At the ML-DFT-r2SCAN level, the (001) surface of Sr3NaWO6F (P21) shows an ionisation energy of 4.17 eV.

According to ML-r²SCAN+rVV10, the Rb₂Te₅ (110) surface (C2/m, no. 12) has an ionisation energy of 3.62 eV.

According to ML-DFT-r2SCAN, the Sr₆HfSe₈ (210) surface (Fm3̄m, no. 225) has an ionisation energy of 4.52 eV.

At the ML-r²SCAN+rVV10 level, the Pb₂AcBr₂F₅ (100) surface (Iba2, no. 45) shows an ionisation energy of 7.14 eV.

At the ML-r²SCAN+rVV10 level, the Ca₂Ba₆Sb₅HO (111) surface (P1̄, no. 2) shows an ionisation energy of 3.06 eV.

According to ML-DFT-r2SCAN, the Na₃AsO₃S (112̄0) surface (R3c, no. 161) has an ionisation energy of 4.80 eV.

According to ML-DFT-r2SCAN, the Y₃Bi₃Te₂S₇ (102̄) surface (P2₁/m, no. 11) has an ionisation energy of 5.58 eV.

According to ML-r²SCAN+U, the (214) surface of LiWSbO6 (P-1) has an ionisation energy of 7.98 eV.

According to ML-r²SCAN+rVV10, the Sr₂CuO₃ (001) surface (Immm, no. 71) has an ionisation energy of 2.81 eV.

According to ML-DFT-r2SCAN, the (110) surface of In2Pt2O7 (C2/m) has an ionisation energy of 6.39 eV.

According to ML-DFT-r2SCAN, the Sr₆MgZr(LaO₃)₆ (32̄1̄2) surface (R3̄, no. 148) has an ionisation energy of 4.42 eV.

At the ML-DFT-r2SCAN level, the Ni₆P₂O₉ (310) surface (C2/m, no. 12) shows an ionisation energy of 4.98 eV.

At the ML-DFT-r2SCAN level, the BiIn₂O₃F₃ (010) surface (P2/c, no. 13) shows an ionisation energy of 7.14 eV.

At the ML-r²SCAN+rVV10 level, the Cs₂ZrMgSe₄ (101̄) surface (P2/c, no. 13) shows an ionisation energy of 3.91 eV.

At the ML-DFT-r2SCAN level, the Tb₂SeS₂ (011) surface (Immm, no. 71) (remark: 4f levels left out) shows an ionisation energy of 6.18 eV.

According to ML-DFT-r2SCAN, the Ti₂GeO₆ (101) surface (I4/m, no. 87) has an ionisation energy of 7.84 eV.